Machine-learning estimates, not calculations

beta-Si3N4 (space group P63/m), nearest-neighbor pair of Zn in place of one Si atom and O replacing a N atom; surrogate HSE06 (remark: shallow levels aren't counted); ε(-1/-3) above the valence band maximum 5.46 eV
4H-SiC, Na interstitial beside interstitial H; ML-predicted HSE06 (remark: shallow levels aren't counted); +2/0 level, VBM-referenced 1.28 eV